Neural-network predictions for real and hypothetical materials (not first-principles results).

ML-r2SCAN predicts that paired Ti-on-Ni and Ni-on-Ti antisites in Ti$_2$Ni$_6$Y$_3$ (Im-3m, #229) (charge: 0) has an energy required to interchange two atoms on nearby lattice sites of 1.14 eV.
ML-r2SCAN gives Ga and In on each other's sites in InGa3P4 (P-43m) (charge: 0) an energy required to interchange two atoms on nearby lattice sites of -0.14 eV.
ML-r2SCAN predicts that Cu and Si on each other's sites in ScCuSi (P-62m) (charge: 0) has an energy required to interchange two atoms on nearby lattice sites of 1.51 eV.
ML-r2SCAN+rVV10 predicts that paired As-on-Y and Y-on-As antisites in ZnY$_2$As$_2$Se (I4/mmm, #139) (charge: 0) has an energy required to interchange two atoms on nearby lattice sites of 4.92 eV.
ML-r2SCAN predicts that paired Ag-on-W and W-on-Ag antisites in Ag$_2$Pd$_9$W (P4/mmm, #123) (charge: 0) has an energy required to interchange two atoms on nearby lattice sites of -0.20 eV.
ML-r2SCAN gives paired Cu-on-In and In-on-Cu antisites in Cu$_2$InZrMg (P4/mbm, #127) (charge: 0) an energy required to interchange two atoms on nearby lattice sites of 1.32 eV.
ML-r2SCAN+rVV10 gives paired Ni-on-Y and Y-on-Ni antisites in NiYBa$_3$Sb$_3$P$_4$ (P-1, #2) (charge: 0) an energy required to interchange two atoms on nearby lattice sites of 2.99 eV.
ML-r2SCAN gives paired Zn-on-V and V-on-Zn antisites in ZnVUS$_4$ (P3, #143) (charge: 0) an energy required to interchange two atoms on nearby lattice sites of 1.10 eV.
ML-r2SCAN predicts that paired Ta-on-Y and Y-on-Ta antisites in Ta$_3$YN$_6$ (P2$_1$/m, #11) (charge: 0) has an energy required to interchange two atoms on nearby lattice sites of 1.51 eV.
ML-r2SCAN predicts that paired Ru-on-Si and Si-on-Ru antisites in S$_4$RuSi (P4/mcc, #124) (charge: 0) has an energy required to interchange two atoms on nearby lattice sites of 2.77 eV.
ML-r2SCAN+rVV10 predicts that paired Zn-on-Mg and Mg-on-Zn antisites in Zn$_2$Hg$_2$MgSe$_5$ (I-4m2, #119) (charge: 0) has an energy required to interchange two atoms on nearby lattice sites of -0.10 eV.
ML-r2SCAN+rVV10 predicts that paired Sb-on-Mn and Mn-on-Sb antisites in MnZrSb$_2$ (P-3m1, #164) (charge: 0) has an energy required to interchange two atoms on nearby lattice sites of 2.93 eV.
ML-r2SCAN predicts that paired Y-on-In and In-on-Y antisites in In$_3$YO$_6$ (Pmc2$_1$, #26) (charge: 0) has an energy required to interchange two atoms on nearby lattice sites of 0.21 eV.
ML-r2SCAN+rVV10 predicts that paired Ge-on-Se and Se-on-Ge antisites in GeSe (R3m, #160) (charge: 0) has an energy required to interchange two atoms on nearby lattice sites of 1.74 eV.
ML-r2SCAN gives paired Sr-on-Ag and Ag-on-Sr antisites in ZnAgSr (P-6m2, #187) (charge: 0) an energy required to interchange two atoms on nearby lattice sites of 2.08 eV.
ML-r2SCAN+rVV10 predicts that paired Li-on-F and F-on-Li antisites in Li$_3$F$_8$ (P2$_1$/c, #14) (charge: 0) has an energy required to interchange two atoms on nearby lattice sites of 0.97 eV.
ML-r2SCAN gives paired P-on-V and V-on-P antisites in V$_9$P$_4$Pd$_2$Se$_9$ (R3, #146) (charge: 0) an energy required to interchange two atoms on nearby lattice sites of 3.19 eV.
ML-r2SCAN gives paired Cu-on-Al and Al-on-Cu antisites in AlCuSe$_2$ (I-42d, #122) (charge: 0) an energy required to interchange two atoms on nearby lattice sites of 1.25 eV.
ML-r2SCAN gives paired Sb-on-Ga and Ga-on-Sb antisites in GaNi$_2$SbO$_6$ (C2, #5) (charge: 0) an energy required to interchange two atoms on nearby lattice sites of 0.76 eV.
ML-r2SCAN predicts that Rh and Fe on each other's sites in Rh2FeSi (Fm-3m) (charge: 0) has an energy required to interchange two atoms on nearby lattice sites of 0.45 eV.
ML-r2SCAN gives paired Ni-on-Si and Si-on-Ni antisites in Rb$_2$Si$_2$NiPt (P1, #1) (charge: 0) an energy required to interchange two atoms on nearby lattice sites of 2.14 eV.
ML-r2SCAN gives Ru and Rh on each other's sites in V25Co2Ru4Rh (Cmmm) (charge: 0) an energy required to interchange two atoms on nearby lattice sites of -0.36 eV.
ML-r2SCAN gives paired Al-on-Sc and Sc-on-Al antisites in Al$_3$ScN$_4$ (P-43m, #215) (charge: 0) an energy required to interchange two atoms on nearby lattice sites of -0.62 eV.
ML-r2SCAN gives paired Ga-on-Se and Se-on-Ga antisites in Ga$_2$Se$_5$ (I4/m, #87) (charge: 0) an energy required to interchange two atoms on nearby lattice sites of 2.85 eV.
ML-r2SCAN predicts that Ge and Ca on each other's sites in CaGeN2 (I-42d) (charge: 0) has an energy required to interchange two atoms on nearby lattice sites of 4.66 eV.
ML-r2SCAN gives paired Mo-on-B and B-on-Mo antisites in CrMo$_2$B$_2$ (P4/mbm, #127) (charge: 0) an energy required to interchange two atoms on nearby lattice sites of 4.79 eV.
ML-r2SCAN predicts that Bi and I on each other's sites in BiHgO2I (R3) (charge: 0) has an energy required to interchange two atoms on nearby lattice sites of 3.23 eV.
ML-r2SCAN gives paired Ge-on-Zn and Zn-on-Ge antisites in ZnCo$_2$Ge$_2$ (Pmmn, #59) (charge: 0) an energy required to interchange two atoms on nearby lattice sites of 0.58 eV.
ML-r2SCAN+rVV10 gives Sc and Li on each other's sites in CsLi3Sc4Co4Sb4 (C2/m) (charge: 0) an energy required to interchange two atoms on nearby lattice sites of 0.99 eV.
ML-r2SCAN gives Hf and Pu on each other's sites in CaHfPuO5 (C2/c) (charge: 0) an energy required to interchange two atoms on nearby lattice sites of 0.18 eV.
ML-r2SCAN gives Ta and Cu on each other's sites in Ta3Cu2N (P4132) (charge: 0) an energy required to interchange two atoms on nearby lattice sites of 2.56 eV.
ML-r2SCAN gives paired Ag-on-Pb and Pb-on-Ag antisites in PbAg$_2$O$_2$ (Immm, #71) (charge: 0) an energy required to interchange two atoms on nearby lattice sites of 1.10 eV.